ML estimates for known or invented materials (not simulated directly)

Crystal	Symmetry	Functional	Result
Y3AcSr6Ge6Te24	P21212	ML-hybrid DFT (HSE06)	optical permittivity ε_opt 9
SnBiSe2Br	Pnma	ML-r2SCAN+rVV10 and PBEsol+U	optical permittivity ε_opt 12
Ni3S4O10Cl2	Cc	ML-r2SCAN+U and HSE06	optical permittivity ε_opt 3.1
Rb2ZnC4N4	Imma	ML-DFT (r2SCAN)	clamped-ion permittivity ε∞ computed with the r2SCAN functional 2.2